ML-r²SCAN gives YAu4Si2 [C2/m] an unscreened plasma energy of the conduction electrons of 4.34 eV.